tetragonal AgCuZnSiTe₄ in I4̄, no. 82, P at the Si position / ML-r²SCAN+rVV10 with HSE06 band edges (remark: further charges may be stable) / charge-state transition level (+/0) referenced to the VBM 0.38 eV
Bi(0001)/ZrO₂(001) (baddeleyite structure) stack / ML-r²SCAN+rVV10 with HSE06 band edges / ΦBn 1.41 eV
Li9MoW2N9 in P-1 / ML-r²SCAN / high-frequency relative permittivity 4.76
tetragonal Y₂Pd₂O₅ in P4₂/m, no. 84, 300 K / ML-r²SCAN / kL (no isotope scattering) 6.9 W m⁻¹ K⁻¹
tetragonal CuMg₂InSe₄ in I4̄, no. 82 / ML-r²SCAN+rVV10 / bulk modulus B 57 GPa
amorphous Sc0.8Al0.2O1.5 on GaAs / ML-r²SCAN with hybrid band edges (remark: a learned potential made the glass; this method failed a lab check) / CBO (barrier for electrons) 2.12 eV
Ag(001)/LiGaO₂(100) (β-NaFeO2 structure) stack / ML-r²SCAN+rVV10 (remark: this method failed a lab check) / work of separation 1.29 J/m2
monoclinic HfThMn₄Se₈ in P2/c, no. 13 / ML-r²SCAN+rVV10 / effective mass of holes 0.93 m_e